Formula & Method & Remark & Mean coordination of the cations \\
\hline
a-In$_{2}$O$_{3}$-WO$_{3}$-ZnO-SnO$_{2}$ (35 mol% WO$_{3}$, 13.1 mol% ZnO and 5.8 mol% SnO$_{2}$, balance In$_{2}$O$_{3}$) & ML-r2SCAN+rVV10 & a learned potential made the glass & 5.51 \\
amorphous Ta69Co31 oxide & ML-r2SCAN+rVV10 & a learned potential made the glass & 5.41 \\
a-Ta$_{2}$O$_{5}$-Y$_{2}$O$_{3}$-TeO$_{2}$ (37.3 mol% Y$_{2}$O$_{3}$ and 18.2 mol% TeO$_{2}$, balance Ta$_{2}$O$_{5}$) & ML-r2SCAN+rVV10 & a learned potential made the glass & 6.10 \\
a-Ga$_{2}$O$_{3}$-SnO$_{2}$-ZnO (39.8 mol% ZnO and 20.5 mol% Ga$_{2}$O$_{3}$, balance SnO$_{2}$) & ML-r2SCAN+rVV10 & a learned potential made the glass & 4.96 \\
a-In$_{0.74}$Sn$_{0.15}$Ga$_{0.11}$O$_{1.575}$ & ML-r2SCAN+rVV10 & a learned potential made the glass & 5.59 \\
amorphous Ta$_{2}$O$_{5}$/Ga$_{2}$O$_{3}$-doped HfO$_{2}$ (17.3 mol% Ta$_{2}$O$_{5}$ and 6.2 mol% Ga$_{2}$O$_{3}$) & ML-r2SCAN+rVV10 & a learned potential made the glass & 6.10 \\
amorphous In55Ga25Zn20 oxide & ML-r2SCAN+rVV10 & a learned potential made the glass & 5.08 \\
amorphous Mg94Sr6 oxynitride with 65% N & ML-r2SCAN+rVV10 & a learned potential made the glass & 4.43 \\